Estimates, from a fitted model

# ML-estimated energy gap [eV]; ML-estimated formation enthalpy [eV/atom]; ML-estimated average volume per atom [Å³/atom]
LiAl$_{0.02}$Ga$_{0.98}$S$_{2}$, 4.03 -1.2 19.9
K$_{2}$ZrSnS$_{4}$, 1.81 -1.4 26
KInSn$_{2}$Se$_{0.06}$S$_{5.94}$, 2.18 -0.77 26
ZnBe$_{0.9}$Hg$_{0.1}$Te$_{2}$, 2.43 -0.48 25
Sm$_{4}$Se$_{3}$NBr$_{3}$, 2.34 -2.1 26
KLaSiS4, 3.86 -1.7 26
AgMg$_{2}$AlSe$_{0.2}$Te$_{3.8}$, 2.42 -0.75 31
Cs$_{6}$BaDy$_{5}$Ag$_{9}$Te$_{16}$, 1.45 -1.1 34